Learned estimates of DFT results (not calculations)

Calculations on In5Pt2O12 in No. 48 with ML-r2SCAN yield a resistivity scaling figure of merit ρλ for the best axis of 53 ×10⁻¹⁶ Ω m².
With ML-r2SCAN, we obtain for Cu2AuIn7 in Cm a resistivity scaling figure of merit ρλ for the best axis of 11 ×10⁻¹⁶ Ω m².
With ML-r2SCAN, we obtain for In9Bi4Pd16Ru3 in I4/mmm a resistivity scaling figure of merit ρλ for the best axis of 15 ×10⁻¹⁶ Ω m².
Calculations on Y2Ir3Ga in No. 25 with ML-r2SCAN yield a resistivity scaling figure of merit ρλ for the best axis of 13 ×10⁻¹⁶ Ω m².